A fitted model's guesses (not first-principles results)

According to ML-r2SCAN, Nd2NiCu3Si4 (P-4m2) (remark: 4f moments left out) has a magnetization M of 0.000 μ_B/atom.